A dilute Sc solute in cubic Mn (elemental manganese) [Im-3m] was studied in ML-DFT (r2SCAN), where its heat of solution from its element equals 0.13 eV. Within ML-r2SCAN+rVV10, amorphous Sb28Ge26In11Te35 (remark: a learned potential made the glass) is found to have a Young's modulus of 32.4 GPa. Within ML-DFT (r2SCAN), amorphous W81Hf12Ti7 (remark: a learned potential made the glass; the modulus is about 15% above a fully relaxed glass's) is found to have a Young's modulus of 186 GPa. monolayer Bi2Se3 on Pb(100) was studied in ML-r2SCAN+rVV10 with HSE06 band edges (remark: this method failed a lab check), where its electron barrier equals -0.82 eV. the face-centered cubic lead(111)/orthorhombic calcium chloride (100) interface was studied in ML-r2SCAN+rVV10 (remark: this method failed a lab check), where its work of separation equals 0.19 J/m². Within ML-r2SCAN+U, rhombohedral MoVO3 [R3c] is found to have a shear modulus of 75 GPa. Within ML-hybrid DFT (HSE06), hexagonal Ta3SnSe6 [P63/mcm] is found to have an estimated band gap of 0.00 eV. A phosphorus dopant on a silicon site in tetragonal BeCu2SiS4 [I-42m] was studied in ML-r2SCAN with HSE06 band edges (remark: further charges may be stable), where its transition level above valence band (0/-1) equals 1.46 eV.